Estimates, from a fitted model

For each compound: ML-estimated band gap energy [eV]; ML-estimated formation enthalpy [eV/atom]
Cs0.9Na0.1Ce2CuSe4 | 1.5 -1.76
EuErAgS3 | 2.0 -1.86
Na0.02Ag0.98Cr2ScH4O10 | 2.0 -1.61
Pr4S3O4 | 2.6 -3.12
LiTm(WO4)2 | 4.4 -2.69
Ba0.9Cd0.1Ir4S8 | 1.1 -0.74
La0.06Y1.94S3 | 2.7 -2.39
Sc3FeMo3CN11 | 1.5 -0.77
NaB3P2S9.7As0.3 (I41/a) | 3.1 -0.54
Zn1.25Cd1.75P2 | 0.9 -0.27
BaAg1.94Na0.06GeS4 | 2.1 -0.92
LuScFe1.94Mn0.06O6 | 1.7 -2.82
Ti0.09Ge0.91Te | 0.60 -0.24
NaGeAsS5 | 2.5 -0.54
MnAs0.12Sb1.88Se4 | 0.67 -0.42
CsCdInTe2.7Se0.3 | 1.8 -0.75